ML estimates for possibly hypothetical materials (not first-principles results)

## Pnnm FeP2(010) on Fd-3m Ca2Ta2O7(110)
ML-r²SCAN+rVV10 with HSE06 band edges results
valence band offset E_v(FeP2) − E_v(Ca2Ta2O7): 0.88 eV

## Pnma La2TiO5(001) on Immm K2PtS2(011)
ML-r²SCAN+rVV10 with HSE06 band edges results
valence band offset E_v(La2TiO5) − E_v(K2PtS2): -2.09 eV